Surrogate-model predictions

4H-SiC (P63mc), Al occupying one C site with As substituting for C as its nearest neighbour by surrogate HSE06 (remark: shallow levels aren't counted) => ε(+2/+1) above the valence band maximum 0.58 eV